formula & symmetry & case & method & remark & result \\
\hline
Li$_7$VO$_6$ (lithium vanadium oxide) & R3, no. 146 & oxygen self-interstitial ($\mathrm{O_{i}}$), growth conditions giving the lowest defect formation energy & ML-r2SCAN with HSE06 band edges & further charges may be stable & defect formation energy at mid-gap 2.45 eV \\
defect spinel Ti$_3$Zn$_2$O$_8$(110) surface & - & - & ML-r²SCAN & - & VBM depth below vacuum 7.69 eV \\
Hf$_3$As$_4$Se & I-4m2, no. 119 & - & ML-r²SCAN & - & elastic shear modulus 64 GPa \\
Al$_{0.25}$Ga$_{0.75}$As$_{0.5}$P$_{0.5}$/Al$_{0.875}$Ga$_{0.125}$As$_{0.8125}$Sb$_{0.1875}$, (001) orientation, at the in-plane lattice constant of InP & - & - & ML-HSE06+SOC & this method failed a lab check & electron barrier from Al$_{0.25}$Ga$_{0.75}$As$_{0.5}$P$_{0.5}$ into Al$_{0.875}$Ga$_{0.125}$As$_{0.8125}$Sb$_{0.1875}$ 0.17 eV \\